Surrogate-model predictions (not simulated directly)

compound, theory, remark, result
"AlGaSb (Al fraction 0.9375)/AlGaAs (Al fraction 0.4375) interface, coherently strained to (001)-oriented GaAs", ML-HSE06 with spin–orbit coupling, this method failed a lab check, VBO (Al₀.₉₃₇₅Ga₀.₀₆₂₅Sb relative to Al₀.₄₃₇₅Ga₀.₅₆₂₅As) 1.00 eV
"GaAsSb (Sb fraction 0.5625)/Al₀.₄₃₇₅Ga₀.₅₆₂₅As₀.₄₃₇₅Sb₀.₅₆₂₅ interface, coherently strained to (110)-oriented InAs", ML-HSE06 with spin–orbit coupling, this method failed a lab check, CBO (Al₀.₄₃₇₅Ga₀.₅₆₂₅As₀.₄₃₇₅Sb₀.₅₆₂₅ relative to GaAs₀.₄₃₇₅Sb₀.₅₆₂₅) 0.43 eV
Zr₁₅.₂La₁₃.₅Nb₅.₉O₆₅.₄ glass, ML-r2SCAN with HSE06's shift, a learned potential made the glass; this method failed a lab check, predicted Tauc gap 4.70 eV
SnZr on amorphous Al2O3, ML-r²SCAN, a learned potential made the glass; this method failed a lab check, effective metal work function 3.98 eV